Estimates, from a fitted model

For each compound: ML-estimated band gap [eV]; ML-estimated shear modulus [GPa]; ML-estimated atomic volume [Å³]; ML-estimated bulk modulus B [GPa]; ML-estimated melting point [kelvins]
Zr1.6Ta0.4N3.03O0.12, 1.72 120 11.43 234 2351
CdHg4C6S6I4N6, 2.97 7.2 24.4 14.3 579
In7GaSb8, 0.24 23.0 33.4 48.4 805
MnSn0.1Ge1.9Te4, 0.66 17.9 28.1 33.4 820
Cu2ZnSnS1.62Se2.38, 1.19 26.3 21.7 65 1141
Cu0.32Sn1.6Bi0.4Se3, 0.67 18.5 26.5 42.3 907
CsGdCdSe2.91Te0.09, 2.70 14.1 31.7 25.8 1437
Sr2SnSe2S2, 2.19 18.7 28.1 36.7 1333